Compound  Theory  Remark  Result
cubic La₂O₃(110) on a cubic Mg₂Ge(110) substrate  ML-r²SCAN+rVV10 with HSE06 band edges  -  band offset VBM(La₂O₃) − VBM(Mg₂Ge) -3.77 eV
tetragonal BaMoO₄(001) on a GdYO₃(100) (Pnma) substrate  ML-r²SCAN+rVV10 with HSE06 band edges  4f levels left out  band offset VBM(BaMoO₄) − VBM(GdYO₃) -1.63 eV
P21 HfZrO4(001) [ferroelectric hafnia (100)] on Fd-3m La2Hf2O7(110)  ML-r²SCAN+rVV10 with HSE06 band edges  -  band offset VBM(HfZrO₄) − VBM(La₂Hf₂O₇) -0.52 eV
cubic NaBr(100) on a cubic CaTe(100) substrate, coincidence cell 2  ML-r²SCAN+rVV10 with HSE06 band edges  -  band offset VBM(NaBr) − VBM(CaTe) -2.76 eV
chalcopyrite AgGaTe₂(101) on a 4H SiC(101̄0) substrate  ML-r²SCAN+rVV10 with HSE06 band edges  -  band offset VBM(AgGaTe₂) − VBM(SiC) 1.13 eV
Fm-3m BaO(100) on Fm-3m CaF2(110)  ML-r²SCAN+rVV10 with HSE06 band edges  -  band offset VBM(BaO) − VBM(CaF₂) 4.22 eV
monoclinic Ga₂O₃(100) on a rhombohedral Fe₂O₃(0001) substrate  ML-r²SCAN+rVV10 with HSE06 band edges  -  band offset VBM(Ga₂O₃) − VBM(Fe₂O₃) -1.41 eV
orthorhombic BaCO₃(100) on a hexagonal BeO(101̄0) substrate  ML-r²SCAN+rVV10 with HSE06 band edges  -  band offset VBM(BaCO₃) − VBM(BeO) 0.55 eV
monoclinic ZrSe₃(001) on an orthorhombic Gd₃GaO₆(110) substrate  ML-r²SCAN+rVV10 with HSE06 band edges  4f levels left out  band offset VBM(ZrSe₃) − VBM(Gd₃GaO₆) 0.35 eV
rhombohedral RbPrSe₂(101̄4) on a tetragonal ZrO₂(101) substrate  ML-r²SCAN+rVV10 with HSE06 band edges  4f levels left out  band offset VBM(RbPrSe₂) − VBM(ZrO₂) 2.73 eV
cubic AlP(100) on a tetragonal CdZnTe₂(001) [zincblende (100)] substrate, coincidence cell 2  ML-r²SCAN+rVV10 with HSE06 band edges  -  band offset VBM(AlP) − VBM(CdZnTe₂) -0.60 eV
rhombohedral Cs₂O(0001) on a cubic Si(100) substrate, coincidence cell 2  ML-r²SCAN+rVV10 with HSE06 band edges  -  band offset VBM(Cs₂O) − VBM(Si) -0.10 eV